A neutral O vacancy in In2MoO6 (space group Pbcn) (O-rich) was studied in ML-r2SCAN+U, where its formation energy equals 3.62 eV.
tetragonal Ca5Pd2Sn (space group I4/mcm, no. 140) was studied in ML-r2SCAN, where its plasma frequency equals 2.28 eV.
Within ML-r2SCAN, monoclinic Cs3Mg2Zn9Bi3S17 (space group P21/m, no. 11) is found to have an electronic permittivity by r2SCAN of 5.58.
Within ML-r2SCAN+U, monoclinic LiMn(SeO4)(OH) (space group P21/c, no. 14) (temperature: 300 K) is found to have an isotopically pure lattice thermal conductivity of 2.88 W/(m K).
Within ML-r2SCAN, amorphous Ti72Al28 oxide (remark: a learned potential made the glass) is found to have a static dielectric constant of 23.1.
Within ML-HSE06, monoclinic Mo3(TeO3)2F2 (space group C2/m, no. 12) is found to have a predicted band gap of 1.08 eV.
Within ML-r2SCAN+rVV10, monoclinic Ca2Lu2Mn2S4O21 (space group C2/c, no. 15) is found to have a formation energy of -2.43 eV/atom.
Within ML-r2SCAN+rVV10, tetragonal K2Sb2P4RuPt3 (space group I4/mmm, no. 139) is found to have a bulk modulus of 85 GPa.
orthorhombic K2PtAs (space group Cmcm, no. 63) was studied in ML-r2SCAN, where its phonon-limited resistivity at 300 K equals 81 μΩ cm.
hexagonal HfAl2 (space group P-62m, no. 189) was studied in ML-r2SCAN, where its plasma frequency equals 2.49 eV.
Within ML-r2SCAN with HSE06 band edges, chlorine replacing oxygen in monoclinic YFe3O6 (space group P21/m, no. 11) (remark: further charges may be stable) is found to have a transition level above valence band (+1/0) of 2.76 eV.
RbK2Cu2Cl6 (space group C2/m) was studied in ML-r2SCAN+rVV10, where its predicted band gap equals 0.00 eV.
GdMg24NiBi9O40 (space group Cmmm) was studied in ML-r2SCAN+U, where its hole mass equals 2.24 m_e.
tetragonal Hg5In2S8 (space group I-4m2, no. 119) was studied in ML-r2SCAN, where its mean linear thermal expansion at 300 K equals 5.5 ppm/K.
a GaAs/ZnS1−xSex (x = 0.5) heterostructure (substrate: GaAs(001)) was studied in ML-HSE06 with spin–orbit coupling (remark: this method failed a lab check), where its hole barrier from the first layer into the second equals 1.08 eV.
Within ML-r2SCAN+rVV10, amorphous Si75H16O9 at 2.312 g/cm³ (remark: a learned potential made the glass) is found to have a formation energy of -0.14 eV/atom.
Within ML-r2SCAN+rVV10 with HSE06 band edges, I-42d AgInSe2(101) on Fd-3m La2Zr2O7(110) is found to have a valence offset (film less substrate) of 1.96 eV.
orthorhombic BaMgHfSe4 (space group Pnma, no. 62) was studied in ML-HSE06+D3, where its formation energy equals -1.70 eV/atom.
A neutral Ga vacancy in Ba4Ga2Se7 (space group P21/c) (Ga-rich) was studied in ML-r2SCAN, where its formation energy equals 3.57 eV.
an In0.5625Al0.4375As0.9375Sb0.0625/InxAl1−xSb (x = 0.0625) heterostructure (substrate: InP(001)) was studied in ML-HSE06 with spin–orbit coupling (remark: this method failed a lab check), where its electron barrier from the first layer into the second equals 0.48 eV.
monolayer SnSe2 on Ta2Se was studied in ML-r2SCAN+rVV10 with HSE06 band edges (remark: this method failed a lab check), where its electron barrier equals 0.13 eV.
monoclinic Re3Se4Cl (space group P21/c, no. 14) was studied in ML-r2SCAN, where its mean electron effective mass equals 2.09 m_e.
amorphous As70Ta30 oxide was studied in an ML model of a learned potential, where its density equals 4.67 g/cm³.
BaThMg8 (space group I4/mmm) was studied in ML-r2SCAN, where its shear modulus equals 21.3 GPa.
Within an ML model of a learned potential, Ge6Si3As11S80 glass (at.%) is found to have a density of 2.26 g/cm³.
Within ML-r2SCAN, the rhombohedral CaInGe2P4(10-14) surface (space group R-3m, no. 166) is found to have a work function of 4.51 eV.
Within ML-PBEsol, rhombohedral Al3Te2 (space group R-3m, no. 166) is found to have a phonon-limited resistivity at 300 K of 21.1 μΩ cm.
Within ML-r2SCAN, a neutral cadmium-site vacancy in rhombohedral Cd4PtIr3O14 (space group R-3m, no. 166) (Cd-rich limit) is found to have a formation energy of 4.28 eV.
the triclinic LiMgHf4Zr15O39(01-2) surface (space group P1, no. 1) was studied in ML-r2SCAN, where its surface energy equals 1.29 J/m2.
trigonal CaV4O10 (space group P-3m1, no. 164) was studied in ML-HSE06, where its electronic permittivity equals 4.26.
crystalline Pt3Al/a-ZrO2 was studied in ML-r2SCAN (remark: a learned potential made the glass), where its unrelaxed work of separation equals 1.94 J/m².
the monoclinic BiP3S6(10-1) surface (space group P21/m, no. 11) was studied in ML-r2SCAN+rVV10, where its surface energy equals 0.24 J/m2.